Within ML-DFT (r2SCAN), pyrochlore Nd$_{2}$Pt$_{2}$O$_{7}$ is found to have an electron band mass of 1.03 m_0. Within ML-DFT (r2SCAN), Y3AlTe6 (Cmc21) (temperature: 300) is found to have an average lattice thermal conductivity κ$_{L}$ at 300 K without isotope scattering (Boltzmann transport equation, r2SCAN) of 1.54 W/mK.